Surrogate-model predictions

[ML-predicted DFT-HSE06] 4H-carborundum, Co diffusing interstitially, q=+1: migration barrier = 2.25 eV